* La4Ni3Ge (Pmm2): ML-r²SCAN least unscreened plasma energy over polarisations 1.80 eV
* Ag5MgS4 (Immm): ML-r²SCAN least unscreened plasma energy over polarisations 1.40 eV
* La₈SiSe₄S₃ (R3̄m): ML-r2SCAN+rVV10 least unscreened plasma energy over polarisations 3.10 eV
* Ba2Ag3Ga5 (Ibam): ML-r²SCAN least unscreened plasma energy over polarisations 3.16 eV
* Zr₄PdH₂ (Cmcm): ML-r²SCAN least unscreened plasma energy over polarisations 2.58 eV
* Pd₅Cu (C2/m): ML-r²SCAN least unscreened plasma energy over polarisations 5.23 eV
* Ti3Zn3Co3CuNi2 (F-43m): ML-r²SCAN least unscreened plasma energy over polarisations 2.51 eV
* cesium graphite (P6/mmm): ML-r²SCAN least unscreened plasma energy over polarisations 0.97 eV
* MgRuGa₆ (P4/mmm): ML-r²SCAN least unscreened plasma energy over polarisations 4.45 eV
* La₂Ti₅ZnCo₁₆Sn (C2/m): ML-r²SCAN least unscreened plasma energy over polarisations 1.66 eV
* Ti3Ru3As2P (P-62m): ML-r2SCAN+rVV10 least unscreened plasma energy over polarisations 2.05 eV
* TiBi (R3̄m): ML-r²SCAN least unscreened plasma energy over polarisations 1.54 eV
* Sc3Ga20Co3Ir6W4 (Cm): ML-r²SCAN least unscreened plasma energy over polarisations 1.59 eV
* FeMn (Imma): ML-r²SCAN least unscreened plasma energy over polarisations 2.70 eV
* Ba₂Pt₂Au (Immm): ML-r²SCAN least unscreened plasma energy over polarisations 2.42 eV
* Sr₄Pt (Cmce): ML-r2SCAN+rVV10 least unscreened plasma energy over polarisations 1.97 eV